Crystal	Symmetry	Case	Functional	Remark	Result
Sc$_3$VFe$_3$O$_{12}$	F222, orthorhombic	at 300 kelvin	ML-r2SCAN+U	-	isotopically pure lattice thermal conductivity 2.84 W/(m K)
Na$_3$Y$_2$ScS$_6$	C2/m, monoclinic	-	ML-r2SCAN+rVV10	-	hole mass 0.96 m_e
melt-quenched amorphous Hf$_{0.68}$Si$_{0.2}$Ta$_{0.06}$Zr$_{0.06}$O$_{2.03}$	-	-	ML-r2SCAN+rVV10	a learned potential made the glass	formation energy -3.51 eV/atom
melt-quenched amorphous S$_{0.29}$As$_{0.27}$Se$_{0.25}$Ge$_{0.19}$	-	-	ML-r2SCAN+D3	a learned potential made the glass	predicted gap without tail states 1.82 eV
orthorhombic NdBO$_3$(011) with a cubic RbBr(110) overlayer	-	-	ML-r2SCAN+rVV10 with HSE06 band edges	4f levels left out	valence offset (film less substrate) 0.09 eV
carbon	P6$_3$/mmc, hexagonal	dilute Zn dopant	ML-r2SCAN+rVV10	-	heat of solution from its element 6.96 eV
Ba2VN3	Cmce	S on N's site	ML-r2SCAN with HSE06 band edges	further charges may be stable	transition level above valence band (+1/0) 2.01 eV
Lu6Ti17O43	Fdd2	-	ML-DFT (r2SCAN)	-	shear modulus 72 GPa